# Predictions of a model fitted to DFT for known or invented materials

compound & functional & remark & unrelaxed W$_{sep}$ [J/m2] \\
\hline
interface between largely disordered LuTi and amorphous Al$_2$O$_3$ & ML-r²SCAN & a learned potential made the glass & 4.7 \\
interface between crystalline V$_3$NbN$_4$ and amorphous ZrO$_2$ & ML-r²SCAN & a learned potential made the glass & 1.9 \\
interface between crystalline N and amorphous ZrO$_2$ & ML-r²SCAN & a learned potential made the glass & 2.0 \\
IrTi on amorphous SiO2 & ML-r²SCAN & a learned potential made the glass & 2.0 \\
interface between crystalline NbPd and amorphous HfO$_2$, with 4.5 O/nm² at the interface & ML-r²SCAN & a learned potential made the glass & 3.2 \\
crystalline CaZrN2 on amorphous HfO2 & ML-r²SCAN & a learned potential made the glass & 2.2 \\
Bi3Sr on amorphous HfO2 with 7 O/nm² between them & ML-r²SCAN & a learned potential made the glass & 3.0 \\
interface between Ti$_3$W and amorphous ZrO$_2$ & ML-r²SCAN & a learned potential made the glass & 4.3 \\
interface between Lu$_3$Ta and amorphous ZrO$_2$ & ML-r²SCAN & a learned potential made the glass & 4.7 \\
interface between largely disordered Au$_3$Cr and amorphous ZrO$_2$ & ML-r²SCAN & a learned potential made the glass & 1.4 \\
interface between Ga$_3$Mg and amorphous Al$_2$O$_3$ & ML-r²SCAN & a learned potential made the glass & 1.4 \\
interface between Ir$_3$Ti and amorphous ZrO$_2$, with 4.5 O/nm² at the interface & ML-r²SCAN & a learned potential made the glass & 3.6 \\